Formula, Symmetry, Functional, Remark, Result
"Al₂O₃/Lu interface, with 4.5 interfacial O atoms per nm²", -, ML-r2SCAN, a learned potential made the glass; this method failed a lab check, metal gate effective work function 3.29 eV
Ta₂Nb₃Ti₃, Immm, ML-r2SCAN, -, bare plasma frequency ω_pl 4.65 eV
"Al₂O₃/crystalline Hf₃YN₄ interface, with 4.5 interfacial O atoms per nm²", -, ML-r2SCAN, a learned potential made the glass; this method failed a lab check, metal gate effective work function 4.00 eV
LiYSe₂, R-3m, ML-r²SCAN+rVV10, -, estimated energy gap 1.96 eV